Estimates for ideal, clean interfaces

At the surrogate r2SCAN+rVV10 level, the cubic C(110)/V2MoO8(010) interface shows an ideal work of separation (W_sep) of 1.84 J m⁻². At the surrogate r2SCAN+rVV10 level, the bcc W(100)/TaB2(10-12) interface shows an ideal work of separation (W_sep) of 6.43 J m⁻². At the surrogate r2SCAN+rVV10 level, the LaCu2(10-11)/TiSi(001) interface shows an ideal work of separation (W_sep) of 2.38 J m⁻². According to surrogate r2SCAN+rVV10, the CaZnF4(001)/KMgH3(110) interface has an ideal work of separation (W_sep) of 1.07 J m⁻². According to surrogate r2SCAN+rVV10, the AlB2-type YSi2(10-10)/ErMg(110) interface has an ideal work of separation (W_sep) of 2.41 J m⁻². According to surrogate r2SCAN+rVV10, Pmmn TaNi3(001) on Pnma CuSbS2(001) (remark: this method failed a lab check: work of separation) has an ideal work of separation (W_sep) of 1.93 J m⁻². At the surrogate r2SCAN+rVV10 level, the AgI(111)B/SrSi6N8(010) interface shows an ideal work of separation (W_sep) of 0.43 J m⁻². At the surrogate r2SCAN+rVV10 level, the GaAsO4(0001)/MgBr2(0001) interface shows an ideal work of separation (W_sep) of 0.27 J m⁻².